NaBa8O12 (P1) was studied in ML-r²SCAN+U, where its K_0 equals 60 GPa.
the Re/Si (111) metal-semiconductor junction, with interfacial Te was studied in ML-DFT-r2SCAN, where its interfacial energy γ equals 1.06 J/m2.
Within ML-r²SCAN with HSE06 band edges, aluminum-site titanium (Ti_Al) in Al2SiO5 (Pnma, No. 62) (in the growth limit that most favours this defect) (remark: further charges may be stable) is found to have a defect formation energy at mid-gap of 0.36 eV.
Within ML-DFT-r2SCAN, glassy Fe80Zr4B16 (at.%) (remark: a learned potential made the glass; the modulus is about 15% above a fully relaxed glass's) is found to have a Young's modulus E of 158 GPa.
A neutral S vacancy in Cu2Ta2S7 (C2/c) (S-rich) was studied in ML-DFT-r2SCAN, where its E_form equals 1.44 eV.
a GaN channel with an amorphous Ga0.7Nb0.3O1.8 dielectric was studied in ML-r²SCAN with hybrid band edges (remark: a learned potential made the glass; this method failed a lab check), where its conduction band offset (CBO, the insulator minus the semiconductor) equals 1.16 eV.
Within ML-DFT-r2SCAN, Sr2Sc2O5 (Ima2, No. 46) is found to have an optical dielectric constant calculated with r2SCAN of 3.77.
Magnesium-site chromium (Cr_Mg) in ordered Mg0.8Cd0.2S (I-4m2, No. 119) was studied in ML-DFT-HSE06 (remark: further charges may be stable), where its (0/−1) level relative to the valence band maximum equals 3.08 eV.
Ca6As2H (P21/c, No. 14) was studied in ML-DFT-r2SCAN, where its intraband plasma frequency equals 1.25 eV.
Migration of the gallium interstitial in La2IrGa10 (I4/mmm, No. 139) (path: the easiest) was studied in ML-r²SCAN on a learned potential's paths, where its diffusion energy barrier equals 0.48 eV.
TlPaO3 (Fd-3m, No. 227) was studied in ML-PBE0 (remark: without LO-TO splitting), where its top zone-centre optical mode equals 653 cm-1.
Within ML-DFT-r2SCAN, Zr4TaZn3 (P4/mmm, No. 123) is found to have a K_0 of 117 GPa.